# Properties predicted by machine learning for possibly hypothetical materials (not first-principles results)

compound; functional; remark; result
amorphous Ce61Si39 oxide; ML-DFT-r2SCAN; a learned potential made the glass; predicted gap with tail states 2.77 eV
amorphous Ge14Si15Te38Se33; ML-DFT-HSE06; a learned potential made the glass; predicted gap without tail states 1.75 eV
amorphous Ga14Si7Se79; ML-DFT-HSE06; a learned potential made the glass; predicted gap without tail states 2.00 eV
glassy SiSrON (32 at.% Si, 4 at.% Sr, 56.4 at.% O and 7.7 at.% N); ML-DFT-HSE06; a learned potential made the glass; predicted gap with tail states 4.75 eV
glassy As–Sb–Te (16 at.% As, 11 at.% Sb and 73 at.% Te); ML-r2SCAN+D3; a learned potential made the glass; predicted gap without tail states 0.88 eV
amorphous Sb41Y40Ta19 oxide; ML-DFT-HSE06; a learned potential made the glass; predicted gap with tail states 4.34 eV
amorphous Sb41Ge17Se18Te24; ML-r2SCAN+D3; a learned potential made the glass; predicted gap without tail states 1.02 eV
glassy As–Sb–Te (24 at.% As, 18 at.% Sb and 58 at.% Te); ML-r2SCAN+D3; a learned potential made the glass; predicted gap without tail states 0.95 eV